Neural-network predictions for possibly hypothetical materials:

Task: estimate the ML-r²SCAN+rVV10 with HSE06 band edges result for Fm-3m Ar(100) on Fm-3m CaF2(110).
Answer: band offset VBM(film) − VBM(substrate) -2.31 eV

Q: What does ML-r2SCAN meta-GGA give for the (013) surface of Ca2B5C7 [Pmm2]?
A: The WF is 3.53 eV.

Q: What does ML-HSE06 hybrid DFT give for the (110) surface of TaSbF₁₀ [I2₁2₁2₁] (from the bulk band edges)?
A: The E_vac − E_VBM is 12.06 eV.

Q: What does ML-HSE06 hybrid DFT give for Y₇In₃O₂ [I4/mmm]?
A: The predicted electronic band gap is 0.00 eV.

Q: What does ML-r2SCAN meta-GGA give for Cr₄GaCu₇Au₁₈ [P4/mmm]?
A: The formation enthalpy is -0.07 eV per atom.

Q: What does an ML model of a learned potential give for amorphous As83Sr17 oxynitride with 39% N?
A: The density ρ is 4.17 g cm⁻³.

Task: estimate the ML-r²SCAN+rVV10 result for TbNaCl6 [C2].
Answer: shear modulus G 5.3 GPa

Q: What does ML-HSE06 hybrid DFT give for Ac₂UP₂N₂ [C2/m]?
A: The predicted electronic band gap is 1.27 eV.